Machine-learning estimates, not calculations

Task: estimate the ML-predicted r2SCAN+rVV10 result for Fm-3m DyH2(111) on Fm-3m ScS(100).
Answer: work of interfacial separation 1 J/m^2

Task: estimate the ML-predicted r2SCAN+rVV10 result for Cmcm ZrGe2(010) on P-3m1 Ni2In3(0001).
Answer: work of interfacial separation 2.2 J/m^2

Q: What does ML-predicted r2SCAN+rVV10 give for hexagonal Zr5Al3C(0001) on hexagonal Mg(10-10)?
A: The work of interfacial separation is 2.2 J/m^2.

Q: What does ML-predicted r2SCAN+rVV10 give for monoclinic TaAs2(20-1) on hexagonal SrPd5(10-10)?
A: The work of interfacial separation is 2.8 J/m^2.